Surrogate-model predictions

## zinc-blende InP (F-43m), Li on In's site next to a vacancy of P
ML-HSE06 results
pairing energy (energy cost of separating the pair) for (Li_In-V_P)[-] from Li_In[2-] + V_P[+]: 1.27 eV

## ZrSiO4 (I41/amd), As migration by the vacancy mechanism, zircon-type, on O's site, paired with a vacancy of O, charge +1
surrogate HSE06 results
migration barrier: 2.87 eV